Approximate values: calculated results with some random noise added.

The value we adopt for the approximate HSE06 ΔE for impurity transfer (bulk Si → bulk Si0.5Ge0.5) of Al in place of Ge or Si at the interface of Si0.5Ge0.5 on Si(001) (1.69×10¹⁴ per cm²) (remark: the alloy is an ordered stand-in) is -0.35 eV.
If you need the ΔE for impurity transfer (bulk Si → bulk Si0.5Ge0.5) for Be in place of Ge or Si at the interface of Si0.5Ge0.5 on Si(110) (1.19×10¹⁴ per cm²) (remark: the alloy is an ordered stand-in), approximate r²SCAN gives about -0.59 eV.
For interstitial Na at the Ge/Si(001) interface (1.69×10¹⁴/cm²), the solute energy difference (germanium interior minus silicon interior) at the approximate HSE06 level of theory is about -0.22 eV.
The approximate HSE06 data give the ΔE for impurity transfer (bulk Si → bulk Si0.5Ge0.5) for the fluorine interstitial defect at the interface formed by Si0.5Ge0.5 on the (110) face of silicon (1.19×10¹⁴/cm²) (remark: the alloy is an ordered stand-in) as -0.14 eV.
This section concerns Se in place of Ge or Si at the interface of Ge on Si(110) (1.59×10¹⁴ per cm²), whose solute energy difference (germanium interior minus silicon interior) in approximate r²SCAN is -0.2 eV.
Note on the B-for-Al or B-for-Ga substitution at the heterointerface of Al0.25Ga0.75N on (0001)-oriented GaN (2.85×10¹⁴/cm²): impurity transfer energy from bulk GaN to bulk Al0.25Ga0.75N with approximate HSE06 is about -0.2 eV.
Within approximate r²SCAN, the solute energy difference (germanium interior minus silicon interior) for interstitial Li at the Ge/Si(110) interface (1.59×10¹⁴/cm²) comes to about -0.13 eV.
As for the Cd-for-Ga or Cd-for-In substitution at the heterointerface of In0.5Ga0.5As on (001)-oriented InP (1.43×10¹⁴/cm²), the impurity transfer energy from bulk InP to bulk In0.5Ga0.5As with approximate HSE06 comes out at about -0.37 eV.
